Neural-network predictions for materials that may not exist:

Calculations on Hg3Bi8TeO17 (space group Pnma) with ML-HSE yield a predicted band gap of 2.59 eV.